Compound & Space group & Theory & Estimated bandgap energy [eV] \\
\hline
Sr$_{3}$Br$_{4}$Cl$_{2}$ & No. 1 & ML-r²SCAN & 5.34 \\